Machine-learning estimates, not calculations

When a film of P21/m molybdenum ditelluride (001) on Pm-3m ZrRh3(110) is calculated with ML-predicted r2SCAN+rVV10, the work of separation W_sep is 1.85 J m-2.
When a film of Pm-3m SrTl(111) on P-6m2 molybdenum monocarbide (11-20) is calculated with ML-predicted r2SCAN+rVV10, the work of separation W_sep is 2.27 J m-2.